Estimated by a model fitted to DFT

{"formula": "silicon", "case": "Pd replacing a Si atom paired with a Zn atom occupying a Si site", "xc": "surrogate HSE06", "remark": "shallow levels aren't counted", "transition level above valence band (0/-1) [eV]": 0.93}
{"formula": "monoclinic ZrO2", "case": "Al on Zr's site next to Na on Zr's site", "xc": "ML-estimated HSE06", "remark": "shallow levels aren't counted", "transition level above valence band (-1/-2) [eV]": 1.2}
{"formula": "4H-SiC", "case": "complex of a Be_Si substitution and Y in place of one Si atom", "xc": "estimated HSE06", "remark": "shallow levels aren't counted", "transition level above valence band (-1/-2) [eV]": 1.44}
{"formula": "β-Si3N4", "sg": "P63/m", "case": "complex of Al at a site normally held by Si and La at a site normally held by Si at nearest-neighbour separation", "xc": "ML-HSE06", "remark": "shallow levels aren't counted", "thermodynamic charge transition level (-1/-2) from the valence band [eV]": 2.11}
{"formula": "wurtzite AlN", "sg": "P63mc", "case": "complex of the Nb-on-Al substitution and an empty N lattice site at nearest-neighbour separation", "xc": "ML-predicted HSE06", "remark": "shallow levels aren't counted", "ε(+3/+2) − E_V [eV]": 1.85}
{"formula": "monoclinic HfO2", "case": "P_Hf-O_i complex", "xc": "estimated HSE06", "remark": "shallow levels aren't counted", "E(-1/-3) − E_VBM [eV]": 4.48}
{"formula": "beta-Ga2O3", "case": "complex of an O_Ga substitution and an O vacancy", "xc": "ML-estimated HSE06", "remark": "shallow levels aren't counted", "transition level above valence band (+3/+2) [eV]": 1.55}
{"formula": "wurtzite GaN", "sg": "P63mc", "case": "Cl occupying one N site and F at a site normally held by N side by side", "xc": "estimated HSE06", "remark": "shallow levels aren't counted", "+2/0 level relative to the VBM [eV]": 3.02}
{"formula": "diamond-cubic Ge", "sg": "Fd-3m", "case": "nearest-neighbor pair of Pt replacing a Ge atom and Ga at a Ge site", "xc": "ML-predicted HSE06", "remark": "shallow levels aren't counted", "transition level above valence band (0/-1) [eV]": 0.33}
{"formula": "Hf0.5Zr0.5O2 in hafnia's polar orthorhombic form, with Hf and Zr in alternate (001) planes", "case": "extra O atom between lattice sites immediately neighbouring As at a site normally held by Hf", "xc": "ML-predicted HSE06", "remark": "shallow levels aren't counted", "transition level above valence band (-1/-3) [eV]": 3.64}
{"formula": "hexagonal La2O3", "case": "Si substituting for La and the Zn-on-La substitution on neighbouring sites", "xc": "ML-estimated HSE06", "remark": "shallow levels aren't counted", "position of the -2/-4 level above the VBM [eV]": 4.87}
{"formula": "rhombohedral LaAlO3", "case": "first-neighbour pair formed by K at an interstitial site and Y on the La sublattice", "xc": "estimated HSE06", "remark": "shallow levels aren't counted", "+2/+1 thermodynamic level (from VBM) [eV]": 0.06}